Machine-learning estimates, not calculations

Within ML-DFT-HSE06, the Si–Ca complex (SiGa–CaGa) in beta-Ga2O3 is found to have a binding energy (positive if they attract) (Ca_Ga(0) + Si_Ga(+1) → Ca_Ga–Si_Ga(+1)) of 0.33 eV. The Y–Hf complex (YAl–HfAl) in corundum (Al2O3) was studied in surrogate DFT-HSE06, where its binding energy (positive if they attract) (Hf_Al(-2) + Y_Al(0) → Hf_Al–Y_Al(-2)) equals 0.9 eV. The K–Ta complex (K_i–Ta_Zn) in Te1 Zn1 was studied in ML-estimated DFT-HSE06, where its binding energy (positive if they attract) (Ta_Zn(+1) + K_i(+1) → Ta_Zn–K_i(+2)) equals -0.16 eV. Within ML-estimated DFT-HSE06, C on Ge's site next to interstitial F in alpha-quartz GeO2 [P3121] is found to have a binding energy (positive if they attract) (C_Ge(0) + F_i(-1) → C_Ge–F_i(-1)) of 0.23 eV. The Fe–S complex (Fe_i–S_C) in 4H-SiC was studied in ML-predicted DFT-HSE06, where its binding energy (positive if they attract) (between neutral defects) equals 0.57 eV. Within ML-predicted DFT-HSE06, the Zn–Na complex (ZnGa–NaGa) in Ga1 In1 O4 Zn1 [P2/m, monoclinic] (an ordered alloy) is found to have a binding energy (positive if they attract) (Na_Ga(-1) + Zn_Ga(-1) → Na_Ga–Zn_Ga(-2)) of -0.12 eV. Within ML-predicted DFT-HSE06, the O–Cr complex (O_i–Cr_i) in Hf1 O2 [Pca2_1, orthorhombic] is found to have a binding energy (positive if they attract) (Cr_i(0) + O_i(-2) → Cr_i–O_i(-2)) of 0.4 eV. Cl on O's site next to Fe on Zr's site in monoclinic ZrO2 [P21/c] was studied in ML-predicted DFT-HSE06, where its binding energy (positive if they attract) (Cl_O(0) + Fe_Zr(-2) → Cl_O–Fe_Zr(-2)) equals 1.03 eV. The N–Na complex (N_i–Na_Zn) in sphalerite (ZnS) was studied in ML-predicted DFT-HSE06, where its binding energy (positive if they attract) (Fermi level at mid-gap) equals 0.12 eV. Within surrogate DFT-HSE06, the Cu–As complex (Cu_i–As_N) in Ga1 N1 is found to have a binding energy (positive if they attract) (between neutral defects) of 0.33 eV. The Sn–Na complex (SnMg–NaMg) in Mg1 O1 was studied in ML-DFT-HSE06, where its binding energy (positive if they attract) (Na_Mg(-1) + Sn_Mg(+2) → Na_Mg–Sn_Mg(+1)) equals 0.89 eV. Ca on Sn's site next to Ge on Sn's site in rutile SnO2 [P42/mnm] was studied in ML-DFT-HSE06, where its binding energy (positive if they attract) (Ca_Sn(-1) + Ge_Sn(0) → Ca_Sn–Ge_Sn(-1)) equals 0.52 eV. Interstitial Cu next to interstitial vanadium (V, which isn't a vacancy) in α-quartz SiO2 [P3221] was studied in estimated DFT-HSE06, where its binding energy (positive if they attract) (Cu_i(-1) + vanadium_i(+1) → Cu_i–vanadium_i(0)) equals 2.49 eV. Within ML-predicted DFT-HSE06, the Nb–F complex (NbIn–FO) in c-In2O3 is found to have a binding energy (positive if they attract) (F_O(+1) + Nb_In(+2) → F_O–Nb_In(+3)) of -0.78 eV. The Co–Bi complex (Co_i–Bi_Si) in Si was studied in surrogate DFT-HSE06, where its binding energy (positive if they attract) (Fermi level at the valence band's top) equals -0.42 eV. Within ML-DFT-HSE06, the vacancy–N complex (VN–NB) in h-BN [P6_3/mmc, hexagonal] is found to have a binding energy (positive if they attract) (N_B(0) + v_N(+1) → N_B–v_N(+1)) of 2.3 eV.